NaCeTiO4 (P-421m) was studied in ML-r2SCAN+U, where its me* in the ab plane equals 0.86 m_0.
Ga5N (Pmma) was studied in ML-r2SCAN meta-GGA, where its electronic density of states at the Fermi level N(EF) equals 0.200 per eV per atom.
Within ML-r2SCAN meta-GGA, AuIr2AlNb6 (Pm-3m) is found to have a volume magnetization μ0M of 0.032 T.
ordered Cs2SbI0.5BrCl4.5 (P4/mmm) was studied in ML-HSEsol, where its crystallographic density Dx equals 3.71 g/cm3.